# ML estimates for known or invented materials (not simulated directly)

With ML-DFT-r2SCAN, we obtain for Pd6MoRh in Cmmm an imaginary part of the dielectric constant due to interband transitions at 1.25 eV of 66.
With ML-DFT-r2SCAN, we obtain for Ni2IrSb6 in P-31m an elastic stiffness C44 of 72 GPa.
Calculations on Ru2Ga3 in P-3m1 with ML-DFT-r2SCAN yield a fractional change in magnetic moment per fractional change in volume of 4.7.
Calculations on Dy(SeH)3 in P63/m with ML-DFT-r2SCAN (remark: 4f levels left out) yield an estimated direct band gap deformation potential ∂E_g,dir/∂ln V of 1.3 eV.
Calculations on Rb13Li3Fe19O37 in C2 with ML-r²SCAN+U yield a net magnetization of 0.06 T.
Calculations on cubic platinum diphosphide (110) on top of cubic rubidium oxide (110), fit 3 with ML-r²SCAN+rVV10 yield a shortest film–substrate distance of 1.6 Å.
With ML-DFT-r2SCAN, we obtain for Ti6VO3N2 in C2/m an average volume per atom of 11 Å³ per atom.
With ML-r²SCAN+rVV10, we obtain for MgGa5P8 in P-42m a ZPVE of 45 meV per atom.
Calculations on Ba2ZnSc(BO3)3 in P-1 (at 300 K) with ML-DFT-r2SCAN yield a phonon thermal conductivity parallel to c of 2.5 W/mK.
Calculations on MgMnN2 in R-3m with ML-DFT-r2SCAN yield a cohesive energy of the solid of 4.5 eV atom⁻¹.
With ML-r²SCAN+rVV10, we obtain for Fm-3m PbSe(100) on Fm-3m Rb2TeCl6(111) a potential step due to the interface dipole of 0.3 eV.
With ML-DFT-HSE06, we obtain for a Co substitutional on Zr (CoZr) in Mg4ZrN4 in P-1 (remark: further charges may be stable) a (0/+) donor level below the conduction band of 1.6 eV.